Approximate values from a learned model for real and hypothetical materials:

According to ML-r²SCAN, the cubic La₂N₃ (110) surface (I4̄3d, No. 220) has an E_vac − EF of 2.31 eV.
According to ML-r²SCAN, the trigonal CN₂Zn₅ (0001) surface (P3, No. 143) has an E_vac − EF of 4.36 eV.